Surrogate-model predictions

[ML-estimated r2SCAN+rVV10] trigonal Sb2Te(0001)/orthorhombic Zr2Se(100): work per unit area to separate the interface into two free surfaces = 1.41 J/m^2
[ML-estimated r2SCAN+rVV10] cubic pyrochlore Ca2Ta2O7(100)/anti-Ruddlesden-Popper Na4OI2(001): work per unit area to separate the interface into two free surfaces = 0.46 J/m^2
[ML-estimated r2SCAN+rVV10] orthorhombic Zn2SnO4(010) [spinel (110)]/cubic NbRuSb(110): work per unit area to separate the interface into two free surfaces = 2.93 J/m^2
[ML-estimated r2SCAN+rVV10] Fm-3m Cu(100) on Pnma SrCaSn(100) (remark: this method failed a lab check: work of separation): work per unit area to separate the interface into two free surfaces = 1.26 J/m^2
[ML-estimated r2SCAN+rVV10] cubic La(111)/rhombohedral AlF3(10-11) (remark: this method failed a lab check: work of separation): work per unit area to separate the interface into two free surfaces = 1.32 J/m^2
[ML-estimated r2SCAN+rVV10] Sc(0001)/LaScO3(001) (orthorhombic perovskite structure) (remark: this method failed a lab check: a work of adhesion's change between two substrates): reversible work per unit area to separate the interface into two free surfaces = 2.15 J/m^2
[ML-estimated r2SCAN+rVV10] hexagonal Co(10-11)/rhombohedral B(10-11) (remark: this method failed a lab check: work of separation): work per unit area to separate the interface into two free surfaces = 4.2 J/m^2
[ML-estimated r2SCAN+rVV10] cubic LaSb(100)/face-centered cubic Pb(111): work per unit area to separate the interface into two free surfaces = 0.86 J/m^2
[ML-estimated r2SCAN+rVV10] body-centered cubic W(111)/cubic AlAs(110) (remark: this method failed a lab check: work of separation): work per unit area to separate the interface into two free surfaces = 2.99 J/m^2
[ML-estimated r2SCAN+rVV10] Pm-3m LaMg(110) on P42/mnm GeO2(110) (remark: this method failed a lab check: work of separation): work per unit area to separate the interface into two free surfaces = 2.44 J/m^2
[ML-estimated r2SCAN+rVV10] bct In(110)/NiAs-type RhTe(10-10): work per unit area to separate the interface into two free surfaces = 1.41 J/m^2
[ML-estimated r2SCAN+rVV10] cubic Mg3P2(110)/half-Heusler NbFeSb(110): work per unit area to separate the interface into two free surfaces = 2.21 J/m^2
[ML-estimated r2SCAN+rVV10] cubic ScPd3(100)/orthorhombic BaMgF4(010) (remark: this method failed a lab check: work of separation): work per unit area to separate the interface into two free surfaces = 0.96 J/m^2
[ML-estimated r2SCAN+rVV10] orthorhombic CuTe(001)/tetragonal TaP(001): work per unit area to separate the interface into two free surfaces = 2.35 J/m^2
[ML-estimated r2SCAN+rVV10] hexagonal Zr(10-10)/cubic CoSi(110): work per unit area to separate the interface into two free surfaces = 3.91 J/m^2
[ML-estimated r2SCAN+rVV10] tetragonal CuAl2(101)/matlockite-type CaHBr(001) (remark: this method failed a lab check: work of separation): work per unit area to separate the interface into two free surfaces = 0.19 J/m^2
[ML-estimated r2SCAN+rVV10] tetragonal InBi(001)/hexagonal ZrB2(11-20): work per unit area to separate the interface into two free surfaces = 1.49 J/m^2
[ML-estimated r2SCAN+rVV10] Re(0001)/Sr-terminated SrSnO3(010) (orthorhombic perovskite structure) (remark: this method failed a lab check: a work of adhesion's change between two substrates): reversible work per unit area to separate the interface into two free surfaces = 1.05 J/m^2
[ML-estimated r2SCAN+rVV10] tetragonal BaNb4O6(001)/hexagonal BaNiO3(11-20) (remark: this method failed a lab check: work of separation): work per unit area to separate the interface into two free surfaces = 2.22 J/m^2
[ML-estimated r2SCAN+rVV10] orthorhombic PtSi(011)/monoclinic Pb2O3(10-2) (remark: this method failed a lab check: work of separation): work per unit area to separate the interface into two free surfaces = 2.64 J/m^2
[ML-estimated r2SCAN+rVV10] cubic ScSb(100)/orthorhombic perovskite BaPbO3(121) (remark: this method failed a lab check: work of separation): work per unit area to separate the interface into two free surfaces = 2.56 J/m^2
[ML-estimated r2SCAN+rVV10] hexagonal LaCu2(10-11)/hexagonal TaB2(10-11): work per unit area to separate the interface into two free surfaces = 2.57 J/m^2
[ML-estimated r2SCAN+rVV10] hexagonal Nb5N6(0001)/rosiaite-type PbSb2O6(11-20) (remark: this method failed a lab check: work of separation): work per unit area to separate the interface into two free surfaces = 3.43 J/m^2
[ML-estimated r2SCAN+rVV10] face-centered cubic Pd(100)/tetragonal Cu2CdSnS4(001) (remark: this method failed a lab check: work of separation): work per unit area to separate the interface into two free surfaces = 1.63 J/m^2
[ML-estimated r2SCAN+rVV10] Fm-3m Ac(111) on P6/mmm ScB2(0001): work per unit area to separate the interface into two free surfaces = 3.73 J/m^2
[ML-estimated r2SCAN+rVV10] rhombohedral perovskite PrAlO3(11-20)/tetragonal CuGaS2(110): work per unit area to separate the interface into two free surfaces = 1.27 J/m^2
[ML-estimated r2SCAN+rVV10] cubic Ta3Al2C(100)/hexagonal Hf(10-10): work per unit area to separate the interface into two free surfaces = 4.62 J/m^2
[ML-estimated r2SCAN+rVV10] trigonal HfTe2(0001)/rhombohedral Sr3P2O8(0001) (remark: this method failed a lab check: work of separation): work per unit area to separate the interface into two free surfaces = 0.29 J/m^2
[ML-estimated r2SCAN+rVV10] cubic RuAl(110)/trigonal ZrSe2(0001) (remark: this method failed a lab check: work of separation): work per unit area to separate the interface into two free surfaces = 1.12 J/m^2
[ML-estimated r2SCAN+rVV10] full-Heusler Co2MnGe(111)/cubic PtAl(100): work per unit area to separate the interface into two free surfaces = 3.7 J/m^2
[ML-estimated r2SCAN+rVV10] hexagonal PdTe(10-10)/hexagonal Nb3Se4(10-10): work per unit area to separate the interface into two free surfaces = 1 J/m^2
[ML-estimated r2SCAN+rVV10] hexagonal Ti(10-10)/Cu3Au-type HfIr3(111): work per unit area to separate the interface into two free surfaces = 5.35 J/m^2